1. a-Ta0.93Nb0.04Ba0.03O2.455: ML-r²SCAN+rVV10 (remark: a learned potential made the glass) mass per unit volume 7.3 g/cm^3
2. Ni8Be3AlSi4(01-12) in R3: ML-r2SCAN meta-GGA work function 4.8 eV
3. amorphous Ge5Te60Se35: ML-r²SCAN+rVV10 (remark: a learned potential made the glass) formation energy per atom 0.1 eV per atom
4. NiSbGe4 in P4/mmm: ML-r2SCAN meta-GGA K_0 81 GPa
5. HgNi4O5 in R-3m: ML-r²SCAN+U (remark: without LO-TO splitting) highest optical phonon frequency at Γ 570 1/cm
6. In0.75Ga0.25As/Si0.0625Ge0.9375 on In0.625Al0.375Sb(001): ML-HSE06 with spin–orbit coupling (remark: this method failed a lab check) ΔE_c (Si0.0625Ge0.9375 relative to In0.75Ga0.25As) 0.0 eV
7. Sr3OTi4(116) in I4/mmm: ML-r²SCAN+rVV10 surface formation energy 0.7 J/m^2
8. amorphous SiO2/HfO2 gate stack with 75% Ac–25% Ga oxide dipole layer: ML-r2SCAN meta-GGA (remark: a learned potential made the glass; this method failed a lab check; the HfO2 is largely crystalline) threshold voltage shift ΔV_th -0.50 V